Neural-network predictions for real and hypothetical materials (not simulated directly):

Calculations on the Ni$_{13}$Ge$_{2}$(201) surface in C2/m with ML-DFT (r2SCAN) yield a surface energy σ of 2.02 J m⁻².

Calculations on the Be$_{2}$Ge$_{5}$N$_{8}$(010) surface in Pmn2$_{1}$ with ML-DFT (r2SCAN) yield a surface energy σ of 1.51 J m⁻².